Estimates from a network trained on simulations (not simulated directly).

With ML-r2SCAN, we obtain for AuGa₃H₈ (P2₁/m) an average electron effective mass of 0.5 m0.

With ML-r2SCAN, we obtain for Cs2RbHfSF5 (I4mm) an average electron effective mass of 0.6 m0.